Surrogate-model predictions

According to surrogate HSE06, a vacancy–arsenic defect pair (V_O–As_O) in cubic yttrium sesquioxide (Ia-3) (remark: shallow levels aren't counted) has a charge-state transition level (7+/5+) referenced to the VBM of 0.41 eV.
According to ML-HSE06, a copper–antimony defect pair (Cu_i–Sb_Si) in diamond cubic elemental silicon has a binding energy for (Sb_Si–Cu_i)^2+ formed from Sb_Si^1+ + Cu_i^1+ (positive if bound) of -0.4 eV.
At the estimated HSE06 level, a niobium–silver defect pair (Nb_La–Ag_La) in rhombohedral lanthanum aluminium oxide shows a binding energy for (Ag_La–Nb_La)^1- formed from Ag_La^2- + Nb_La^1+ (positive if bound) of 0.52 eV.
According to surrogate HSE06, a zinc–lithium defect pair (Zn_i–Li_i) in B4 zinc monoxide has a binding energy for Fermi level at the valence band maximum (positive if bound) of -0.82 eV.